formula  symmetry  system  method  result
Mo2CrCsO8  P-3m1, No. 164  -  ML-r²SCAN+U  estimated minimum direct band gap 3.14 eV
C4H18N2O9P2  P-1, No. 2  -  ML-r²SCAN + SOC  r2SCAN band gap with spin-orbit coupling 6.13 eV
ScNiRuAl  Pmmm  -  ML-DFT (r2SCAN)  Debye temperature 488 K
Sc2MnSe4  P2/m, No. 10  at T = 300 K  ML-r²SCAN+rVV10  lattice thermal conductivity κ_l in the c direction 2.18 W/(m·K)
Ca5Co2O11  C2, No. 5  -  ML-DFT (r2SCAN)  estimated derivative of the smallest direct gap with respect to ln V 0.55 eV
P2SeS2  P21/c, No. 14  at T = 300 K  ML-r²SCAN+rVV10  isochoric heat capacity per unit volume 1.53 MJ/(m³ K)
Sn2CuBaSi  I4mm, No. 107  -  ML-DFT (r2SCAN)  mean acoustic wave velocity 2.63 km s⁻¹
Nd3Ce2H3I10Br2  P4/nmm, No. 129  -  ML-r²SCAN+rVV10 shifted to the HSE06 gap  energy at which direct absorption first reaches 10 per micrometre 5.02 eV